These calculated values have been blurred a little, so none is exact.

As for interstitial In (In_i) diffusion in zincblende boron nitride (charge state +3) (remark: In r2SCAN a form with the displaced host atom further from the guest, or the host further rearranged, lies up to 0.3 eV below the lowest compact form), the migration barrier (in all three dimensions) with approximate HSE06 comes out at 5.2 eV.
Property: work of separation; system: P-3m1 ZrTe2(0001) on I-42d ZnSiAs2(110) (remark: this method failed a lab check: work of separation); approximate r2SCAN+rVV10 value: about 0.91 J/m².
Our approximate HSE06 estimate of the segregation energy (from the interior of Ge) for substitutional B on Ge or Si sites at the Ge/Si(001) interface (1.69×10¹⁴ cm⁻²) is about 0.15 eV.
The lowest energy found relative to the nearest pair (charge -1, 4.56 Å apart) obtained with approximate r²SCAN for Ga_Zr-Ge_Zr in m-zirconium(IV) oxide is about 0.12 eV.
For a system consisting of the In0.8125Al0.1875As0.5625P0.4375–In0.9375Ga0.0625P heterointerface, strained to In0.9375Ga0.0625P (110), the approximate HSE06 with spin–orbit coupling hole barrier from the first layer into the second is about 0.1 eV.
At the approximate HSE06 level, the binding energy (positive if they attract) (Fermi level at mid-gap) for W_Hf-v_Zr in monoclinic hafnium zirconate (No. 7, chemically ordered alloy) (remark: v_Zr can rearrange into a lower defect; a level of W_Hf–v_Zr may be missing) is 1.59 eV.
When Al_Zr-N_O in monoclinic zirconium(IV) oxide (remark: Al_Zr–N_O(+4) has rearranged away from the named sites) is treated with approximate HSE06, the transition level below conduction band (+4/+3) is 3.44 eV.
With the approximate r²SCAN functional, the migration barrier (within the (0 0 1) plane) for interstitial Ru (Ru_i) diffusion in bulk 2H-tungsten(IV) sulfide (charge state 0, unpaired electrons: 2) works out to 1.2 eV.
The predicted binding energy (positive if they attract) (between neutral defects) for S_O-S_O in monoclinic hafnium(IV) oxide (No. 14) (remark: a level of S_O–S_O may be missing), using approximate HSE06, is 0.4 eV.
